A fitted model's guesses for materials that may not exist

ML-DFT (r2SCAN) run on Sr(SCN)2 (C2/c), (11-1) surface, from the bulk band edges finished: ionization potential = 6.82 eV